Calculated results with some random noise added

4H-SiC (P63mc), Ti on Si's site next to a vacancy of C by approximate HSE06 → association energy (neutral pair from neutral constituents, positive means attraction) 2.58 eV
monoclinic HfO2 (P21/c, No. 14), Sr replacing Hf paired with W replacing Hf by approximate HSE06 (remark: the host may rearrange around Sr_Hf(0)) → association energy (neutral pair from neutral constituents, positive means attraction) 4.6 eV